YCu4Al8 (I4/mmm), (001) surface by ML-DFT (r2SCAN) => vacuum work function 4.1 eV
SrZn2Te2 (C2/m) by ML-DFT (r2SCAN) => formation energy per atom -0.9 eV per atom